| Compound | Theory | Remark | Formation energy relative to the pure elements [eV/atom] |
|---|---|---|---|
| amorphous As$_{3}$Sb$_{4}$Se$_{3}$ | ML-r2SCAN+rVV10 | a learned potential made the glass | 0.00 |
| amorphous Si–Ti–Zr–O (15 at.% Si, 10.7 at.% Ti, 7.7 at.% Zr and 66.7 at.% O) | ML-r2SCAN+rVV10 | a learned potential made the glass | -3.20 |
| amorphous P–Ta–O (16 at.% P, 12.6 at.% Ta and 71.4 at.% O) | ML-r2SCAN+rVV10 | a learned potential made the glass | -2.61 |
| CoTaGa glass (atomic ratio Co:Ta:Ga = 71:15:14) | ML-r2SCAN meta-GGA | a learned potential made the glass | 0.02 |
| amorphous Hf–Ta–Ba–O (20.8 at.% Hf, 8.1 at.% Ta, 4.7 at.% Ba and 66.4 at.% O) | ML-r2SCAN+rVV10 | a learned potential made the glass | -3.53 |
| amorphous SiAsSe (atomic ratio Si:As:Se = 26:12:62) | ML-r2SCAN+rVV10 | a learned potential made the glass | -0.30 |
| CoTaBa glass (atomic ratio Co:Ta:Ba = 52:33:15) | ML-r2SCAN meta-GGA | a learned potential made the glass | 0.12 |
| amorphous FeSiB (atomic ratio Fe:Si:B = 56:10:34) | ML-r2SCAN meta-GGA | a learned potential made the glass | -0.05 |
| amorphous Zr–Al–La–Nb–O (21.8 at.% Zr, 5.1 at.% Al, 3.4 at.% La, 3.8 at.% Nb and 65.9 at.% O) | ML-r2SCAN+rVV10 | a learned potential made the glass | -3.53 |
| amorphous AgSbTeSe (atomic ratio Ag:Sb:Te:Se = 4:14:24:58) | ML-r2SCAN+rVV10 | a learned potential made the glass | 0.01 |
| amorphous Hf–Zr–O–N (31.2 at.% Hf, 3.9 at.% Zr, 54.5 at.% O and 10.4 at.% N) | ML-r2SCAN+rVV10 | a learned potential made the glass | -3.38 |
| amorphous Sn68Ta24Mg8 oxide | ML-r2SCAN+rVV10 | a learned potential made the glass | -2.16 |
| amorphous Zr88Al12 oxide | ML-r2SCAN+rVV10 | a learned potential made the glass | -3.62 |
| amorphous B–Ca–O (30.1 at.% B, 12.3 at.% Ca and 57.5 at.% O) | ML-r2SCAN+rVV10 | a learned potential made the glass | -2.82 |
| amorphous B–Ti–Sr–Si–O (14.3 at.% B, 12.5 at.% Ti, 6 at.% Sr, 4.9 at.% Si and 62.3 at.% O) | ML-r2SCAN+rVV10 | a learned potential made the glass | -2.99 |
| amorphous Fe72Zn12P11Zr5 | ML-r2SCAN meta-GGA | a learned potential made the glass | -0.05 |
| amorphous Si80Al14La6 oxide | ML-r2SCAN+rVV10 | a learned potential made the glass | -3.04 |
| amorphous Zr39Ta35Sc26 oxide | ML-r2SCAN+rVV10 | a learned potential made the glass | -3.46 |
| amorphous PC (atomic ratio P:C = 13:87, 3.021 g/cm3) | ML-r2SCAN+rVV10 | a learned potential made the glass | 0.57 |
| amorphous Sn–Ti–Zn–O (16.1 at.% Sn, 12.5 at.% Ti, 7.1 at.% Zn and 64.3 at.% O) | ML-r2SCAN+rVV10 | a learned potential made the glass | -2.31 |
| TaAl glass (atomic ratio Ta:Al = 73:27) | ML-r2SCAN meta-GGA | a learned potential made the glass | -0.01 |
| amorphous Ba–Ti–O (38.9 at.% Ba, 7.4 at.% Ti and 53.7 at.% O) | ML-r2SCAN+rVV10 | a learned potential made the glass | -3.02 |
| amorphous Fe71Al10Si13Ta6 | ML-r2SCAN meta-GGA | a learned potential made the glass | -0.05 |
| amorphous Sn–Si–Ta–O (23.8 at.% Sn, 4.6 at.% Si, 4.2 at.% Ta and 67.4 at.% O) | ML-r2SCAN+rVV10 | a learned potential made the glass | -2.05 |
| amorphous ZnSiTe (atomic ratio Zn:Si:Te = 42:9:49) | ML-r2SCAN+rVV10 | a learned potential made the glass | -0.35 |
| amorphous BiTeSe (atomic ratio Bi:Te:Se = 14:44:42) | ML-r2SCAN+rVV10 | a learned potential made the glass | 0.00 |
| amorphous Y–Nb–Ga–O (24.6 at.% Y, 8.1 at.% Nb, 4 at.% Ga and 63.2 at.% O) | ML-r2SCAN+rVV10 | a learned potential made the glass | -3.47 |
| amorphous Sn–In–Si–Zn–O (23.7 at.% Sn, 4.9 at.% In, 4.2 at.% Si, 2.1 at.% Zn and 65.2 at.% O) | ML-r2SCAN+rVV10 | a learned potential made the glass | -1.87 |
| amorphous Zr–Ti–Ge–O (28.3 at.% Zr, 3.3 at.% Ti, 1.7 at.% Ge and 66.7 at.% O) | ML-r2SCAN+rVV10 | a learned potential made the glass | -3.54 |
| amorphous Zn41Hf22Ga19S18 oxide | ML-r2SCAN+rVV10 | a learned potential made the glass | -2.36 |
| amorphous PH (atomic ratio P:H = 68:32, 2.518 g/cm3) | ML-r2SCAN+rVV10 | a learned potential made the glass | 0.26 |
| TiIrSi glass (atomic ratio Ti:Ir:Si = 45:34:21) | ML-r2SCAN meta-GGA | a learned potential made the glass | -0.73 |